BeO(101̄0) [P6₃mc]/GaAs(100) [F4̄3m] stack, coincidence cell 2 by ML-r2SCAN+rVV10 with HSE06 band edges => valence band step from GaAs to BeO -4.49 eV
ZnTe(110) [F4̄3m]/Ag₂SeO₄(011) [Fddd] stack by ML-r2SCAN+rVV10 with HSE06 band edges => valence band step from Ag₂SeO₄ to ZnTe 1.59 eV
CdTe(110) [F4̄3m]/HfGeO₄(001) [I4₁/a] stack, coincidence cell 2 by ML-r2SCAN+rVV10 with HSE06 band edges => valence band step from HfGeO₄ to CdTe 3.39 eV
BiPO₄(101̄0) [P3₁21]/PbTe(110) [Fm3̄m] stack by ML-r2SCAN+rVV10 with HSE06 band edges => valence band step from PbTe to BiPO₄ -3.38 eV